Estimated by a model fitted to DFT

zinc-blende InP, B on In's site next to C on In's site by surrogate HSE06 => binding energy (positive if they attract) (B_In(0) + C_In(-1) → B_In–C_In(-1)) 0.17 eV
crystalline InGaZnO4, with Ga and Zn ordered in rows, substitutional Li on the In sublattice beside a Ge atom occupying an In site by ML-predicted HSE06 => binding energy (positive if they attract) (between neutral defects) 2.84 eV
α-quartz SiO2, Hf replacing a Si atom next to Y substituting for Si by estimated HSE06 => binding energy (positive if they attract) (Fermi level at mid-gap) -0.07 eV
rock-salt MgO, S on O's site next to interstitial H by ML-HSE06 => binding energy when E_F lies at the conduction band's bottom 0.26 eV
hafnon, HfSiO4, nearest-neighbor pair of interstitial Cu and a V_O vacancy by surrogate HSE06 => binding energy (positive if they attract) (v_O(+2) + Cu_i(+1) → v_O–Cu_i(+3)) 0.05 eV
monoclinic ZrO2 (P21/c), F atom at an interstitial site beside W substituting for Zr by ML-HSE06 => pair binding energy at total charge -1 0.09 eV
4H-SiC, P_Si-Pd_Si complex by ML-predicted HSE06 => pair binding energy at total charge 0 0.52 eV
wurtzite ZnO (P63mc), Si on Zn's site next to Ta on Zn's site by ML-predicted HSE06 => complex binding energy, Si_Zn(+2) + Ta_Zn(+2) → Si_Zn–Ta_Zn(+4) -1.68 eV